K$_{2}$TeOF$_{4}$ in Cmcm was studied in ML-hybrid DFT (HSE06), where its predicted band gap equals 6.56 eV. Within ML-HSE06 + spin-orbit coupling, the In$_{x}$Ga$_{1-x}$P (x = 0.75)/GaAs$_{1-x}$P$_{x}$ (x = 0.125) heterojunction grown on InP(001) (remark: this method failed a lab check) is found to have a CBM of GaAs$_{0.875}$P$_{0.125}$ relative to In$_{0.75}$Ga$_{0.25}$P of -0.08 eV. Within ML-RPBE, Ti$_{4}$AlC$_{2}$ (010) in Cmcm is found to have a RPBE-calculated hydrogen adsorption energy ΔE_H* of -0.70 eV. Within ML-DFT (r2SCAN), Y$_{5}$Sc$_{5}$H$_{2}$Pd$_{8}$ in Cmm2 is found to have a K$_{0}$ of 91 GPa. Ti$_{6}$BN$_{2}$ (2$\bar{1}$$\bar{1}$2) in P312 was studied in ML-DFT-PBEsol, where its work function Φ equals 3.58 eV. Within ML-DFT (r2SCAN), BaSi on amorphous Al2O3 (remark: a learned potential made the glass; this method failed a lab check) is found to have an eWF of 3.26 eV. RaSrY2B2O8 in P213 was studied in ML-hybrid DFT (HSE06), where its high-frequency dielectric constant ε$_{∞}$ equals 3.22. Ba$_{2}$YFe$_{3}$O$_{8}$ in P4/mmm (T = 300 K) was studied in ML-r²SCAN+U, where its isotopically pure lattice thermal conductivity equals 4.4 W/(m·K).